Estimated by a model fitted to DFT

{"compound": "cubic ThN(111)/hexagonal MoSe2(0001)", "method": "ML-estimated r²SCAN+rVV10", "remark": "this method failed a lab check: work of separation", "work of separation [J/m²]": 1.5}
{"compound": "Cmcm CrB(010) on Cmcm SnSe(010)", "method": "ML-estimated r²SCAN+rVV10", "remark": "this method failed a lab check: work of separation", "work of separation [J/m²]": 2.1}
{"compound": "tetragonal Sr4As2O(001)/tetragonal Cs2HgO2(001)", "method": "ML-estimated r²SCAN+rVV10", "work of separation [J/m²]": 0.5}
{"compound": "trigonal Sb2Te(0001)/hexagonal MoN(10-11)", "method": "ML-estimated r²SCAN+rVV10", "work of separation [J/m²]": 1.5}
{"compound": "La2SiO5(−101)–Ni(111) interface", "method": "ML-estimated r²SCAN+rVV10", "remark": "this method failed a lab check: a work of adhesion's change between two substrates", "work of separation [J/m²]": 1.2}
{"compound": "B2 TmTl(110)/tetragonal Pt3Ge(211)", "method": "ML-estimated r²SCAN+rVV10", "work of separation [J/m²]": 3.4}
{"compound": "R-3m Y2C(0001) on F-43m GaN(110)", "method": "ML-estimated r²SCAN+rVV10", "remark": "this method failed a lab check: work of separation", "work of separation [J/m²]": 2.7}
{"compound": "orthorhombic RuB2(110)/tetragonal AgInS2(110)", "method": "ML-estimated r²SCAN+rVV10", "remark": "this method failed a lab check: work of separation", "work of separation [J/m²]": 1.6}
{"compound": "delafossite PtCoO2(01-12)/rhombohedral LiPb(01-12)", "method": "ML-estimated r²SCAN+rVV10", "work of separation [J/m²]": 2}
{"compound": "P63/mmc Pt2B(0001) on Fd-3m LaRu2(110)", "method": "ML-estimated r²SCAN+rVV10", "work of separation [J/m²]": 3.7}
{"compound": "tetragonal FePt(100)/tetragonal LaCuOS(102)", "method": "ML-estimated r²SCAN+rVV10", "remark": "this method failed a lab check: work of separation", "work of separation [J/m²]": 2.1}
{"compound": "monoclinic HfZrO4(10-2) [ferroelectric hafnia (210)]/monoclinic BiO2(100)", "method": "ML-estimated r²SCAN+rVV10", "work of separation [J/m²]": 1.2}
{"compound": "Pnma TcP3(100) on 6H SiC(0001)B", "method": "ML-estimated r²SCAN+rVV10", "work of separation [J/m²]": 3.7}
{"compound": "P63/mmc Re(0001) on P63/mmc BaNiO3(11-20)", "method": "ML-estimated r²SCAN+rVV10", "remark": "this method failed a lab check: work of separation", "work of separation [J/m²]": 2.2}
{"compound": "cubic YH2(111)/body-centered cubic Li(111)", "method": "ML-estimated r²SCAN+rVV10", "work of separation [J/m²]": 0.9}
{"compound": "cubic HfB12(110)/hexagonal ScB2(11-20)", "method": "ML-estimated r²SCAN+rVV10", "work of separation [J/m²]": 4.7}